Machine-learning estimates, not calculations

monoclinic HfO2 in No. 14, Si on the Hf site complexed with a Cr interstitial defect by estimated HSE06 (remark: shallow levels aren't counted) => charge-state transition level (-/0) referenced to the VBM 4.55 eV
α-quartz SiO2 in No. 154, Si monovacancy complexed with a Be interstitial defect by estimated HSE06 => binding energy of the complex ((V(Si)-Be(i))^{+} from V(Si)^{-} + Be(i)^{2+}, energy released on pairing) 4.95 eV
hafnon (HfSiO4), Ga on the Hf site complexed with a Si-on-Hf antisite by estimated HSE06 => binding energy of the complex ((Ga(Hf)-Si(Hf))^{2+} from Ga(Hf)^{0} + Si(Hf)^{2+}, energy released on pairing) 0.66 eV
beta-Si3N4, Te on the N site complexed with an O interstitial defect by surrogate HSE06 => binding energy of the complex ((Te(N)-O(i))^{0} from Te(N)^{+} + O(i)^{-}, energy released on pairing) 2.01 eV
alpha-Ge, substitutional Ga atom complexed with a Be interstitial defect by ML-estimated HSE06 => binding energy of the complex (p-type limit, E_F = E_v, energy released on pairing) 0.87 eV
CdTe in No. 216, migration of the F interstitial, zinc-blende, 1+ charge state by estimated HSE06 => migration barrier 1.16 eV
cubic Y2O3 in Ia-3, B on Y's site next to Si on Y's site by estimated HSE06 (remark: shallow levels aren't counted) => charge-state transition level (-/+) referenced to the VBM 4.53 eV
Ga2O3 in No. 12, migration of the W interstitial, β-phase, neutral charge state by ML-predicted r2SCAN => migration barrier 1.31 eV
rhombohedral LaAlO3 in R-3c, O on Al's site next to a vacancy of Al by ML-predicted HSE06 => binding energy of the complex (n-type limit, E_F = E_c, energy released on pairing) -1.04 eV
alpha-quartz GeO2 in P3121, Cu on Ge's site next to interstitial Fe by surrogate HSE06 (remark: shallow levels aren't counted) => charge-state transition level (0/+) referenced to the VBM 2.03 eV
bixbyite In2O3 in No. 206, N on the O site complexed with S on the O site by surrogate HSE06 (remark: shallow levels aren't counted) => charge-state transition level (+/3+) referenced to the VBM 1.49 eV
wurtzite GaN in No. 186, Hf on the Ga site complexed with Hf on the Ga site by estimated HSE06 (remark: shallow levels aren't counted) => charge-state transition level (+/2+) referenced to the VBM 2.99 eV
3C-SiC in F-43m, Ga on Si's site next to P on Si's site by surrogate HSE06 => binding energy of the complex (p-type limit, E_F = E_v, energy released on pairing) 0.26 eV
Y3Al5O12 in No. 230, migration of the Sb interstitial, garnet, 1+ charge state by ML-estimated HSE06 => migration barrier 0.86 eV
monoclinic ZrO2 in P21/c, N on O's site next to Re on Zr's site by ML-predicted HSE06 => binding energy of the complex ((N(O)-Re(Zr))^{2+} from N(O)^{-} + Re(Zr)^{3+}, energy released on pairing) 1.68 eV
HfZrO4 in No. 7, Re on the Hf site complexed with Y on the Hf site, alloy with ordered site occupancy by estimated HSE06 (remark: shallow levels aren't counted) => charge-state transition level (2-/-) referenced to the VBM 4.72 eV